A fitted model's guesses for known or invented materials.

orthorhombic La5Ru2Te2 [Cmce]
functional: ML-r2SCAN
interband imaginary permittivity ε″ at 1 eV: 23

cubic NbWMoCr [F-43m]
functional: ML-r2SCAN
interband imaginary permittivity ε″ at 1 eV: 37

monoclinic Zr9GaNi4Au4 [P21/c]
functional: ML-r2SCAN
interband imaginary permittivity ε″ at 1 eV: 43

orthorhombic La2Cu4AlGe3 [Immm]
functional: ML-r2SCAN
interband imaginary permittivity ε″ at 1 eV: 21

orthorhombic Pt5Cu2Si [Cmmm]
functional: ML-r2SCAN+rVV10
interband imaginary permittivity ε″ at 1 eV: 47

trigonal Cu10Si6N [P-31m]
functional: ML-r2SCAN
interband imaginary permittivity ε″ at 1 eV: 40

La5Ga2Ge [I4/mcm]
functional: ML-r2SCAN
interband imaginary permittivity ε″ at 1 eV: 39

orthorhombic Sc4Ba3S [Cmmm]
functional: ML-r2SCAN
interband imaginary permittivity ε″ at 1 eV: 23

orthorhombic SrCa2BaPt [Pmma]
functional: ML-r2SCAN
interband imaginary permittivity ε″ at 1 eV: 27

rhombohedral La3Ir7Pd2 [R-3m]
functional: ML-r2SCAN
interband imaginary permittivity ε″ at 1 eV: 52

orthorhombic Ce15Ga2Ag3PtRh6 [Cmm2]
functional: ML-r2SCAN
interband imaginary permittivity ε″ at 1 eV: 43

tetragonal Ca10RhBi5 [I422]
functional: ML-r2SCAN
interband imaginary permittivity ε″ at 1 eV: 9

tetragonal YZrS [P4/nmm]
functional: ML-r2SCAN
interband imaginary permittivity ε″ at 1 eV: 24

La2PdTeSi4 [Amm2]
functional: ML-r2SCAN
interband imaginary permittivity ε″ at 1 eV: 30

rhombohedral Al3CuO [R-3c]
functional: ML-r2SCAN
interband imaginary permittivity ε″ at 1 eV: 26

orthorhombic TaMg3Mo8 [Immm]
functional: ML-r2SCAN
interband imaginary permittivity ε″ at 1 eV: 46

DyCu2Si2 [I4/mmm]
functional: ML-r2SCAN
interband imaginary permittivity ε″ at 1 eV: 23

orthorhombic Pd2GeCo2 [Immm]
functional: ML-r2SCAN
interband imaginary permittivity ε″ at 1 eV: 35

NbSc3 [R-3m]
functional: ML-r2SCAN
interband imaginary permittivity ε″ at 1 eV: 39

tetragonal Ti2CrIr [P4/mmm]
functional: ML-r2SCAN
interband imaginary permittivity ε″ at 1 eV: 30

cubic ZnGa8Bi2 [Pm-3m]
functional: ML-r2SCAN
interband imaginary permittivity ε″ at 1 eV: 96

PdSiBi [Cmcm]
functional: ML-r2SCAN
interband imaginary permittivity ε″ at 1 eV: 29

orthorhombic Ca2ZnPt2Au3 [Pmn21]
functional: ML-r2SCAN
interband imaginary permittivity ε″ at 1 eV: 31

tetragonal Th3Si2Rh2Se4 [I4/mmm]
functional: ML-r2SCAN
interband imaginary permittivity ε″ at 1 eV: 8